Values estimated by a neural network for possibly hypothetical materials (not first-principles results).

ML-DFT-r2SCAN run on Ru6Rh4La [#121] finished: Debye temperature = 387 K
ML-DFT-r2SCAN run on BaCO2 [#229] finished: Debye temperature = 285 K
ML-DFT-r2SCAN run on Hf2Zr3Sc2Fe4Ge2 [Pnma] finished: Debye temperature = 343 K
ML-DFT-r2SCAN run on PdHf4Si [#150] finished: Debye temperature = 255 K
ML-DFT-r2SCAN run on Mn3Ni4Mg [#166] finished: Debye temperature = 459 K
ML-DFT-r2SCAN run on RhNb4CaBa2 [#164] finished: Debye temperature = 183 K
ML-r2SCAN+rVV10 run on C11H18N2O2 [P-1] finished: Debye temperature = 365 K
ML-DFT-r2SCAN run on NaY2ScAs3Rh4 [#2] finished: Debye temperature = 316 K